Estimates, from a fitted model

For each compound: ML-estimated thermal conductivity [W m⁻¹ K⁻¹]; ML-estimated atomic volume [Å³/atom]; ML-estimated formation enthalpy [eV per atom]; ML-estimated θ_D [K]; ML-estimated modulus of rigidity [gigapascals]
Cu3NbS3.5Se0.5 [P-43m] = 2.94 20.4 -0.70 288 26.6
Na2CeTeO6 = 2.76 13.38 -2.28 421 46.8
Cs5Te3 = 0.66 49.0 -1.17 105 6.2
HfZrSiO6 = 5.8 11.22 -3.62 562 96
Ba9La2Ga4N12 = 1.15 19.87 -0.90 272 33.1
LiY0.29Lu0.71F4 = 3.86 11.69 -4.03 373 35.7
Ca6Ni16P7 = 13.4 14.02 -0.81 383 65
RbCa3Y6TaS15 = 1.47 24.0 -2.20 292 29.1
Dy5.2IrCd7.8 = 12.2 23.9 -0.44 209 31.2
Li3RhSeF4 = 1.89 12.27 -2.23 349 26.1
YNaS2O8 = 2.77 12.62 -2.32 419 29.1
NdTlSe2 = 1.07 30.0 -1.52 178 21.8
H10AuC6Br = 1.84 10.98 0.01 194 4.87
Sr4Bi6S13 = 0.86 25.9 -1.03 217 24.6
RhSbHf = 9.6 20.0 -1.03 297 69
Sr0.98Mg0.02CO3 [R-3c] = 1.35 12.89 -2.56 409 30.3
K2YLuF8 = 2.74 15.14 -4.02 328 26.6
La6S10O39 = 2.51 13.85 -2.36 356 24.8
TaAlCd2As2O11 = 1.91 13.32 -2.09 377 41.4
ErBiO3 = 1.51 14.99 -2.56 287 46.0
YMg2Zn4Te9B = 1.21 28.3 -0.69 197 18.7
HgI0.06Cl0.94 = 0.459 27.9 -0.66 116 7.6
MgGeAs2 = 8.4 24.3 -0.34 296 27.4
NbCu3Se0.09S3.91 = 3.77 20.4 -0.71 289 25.3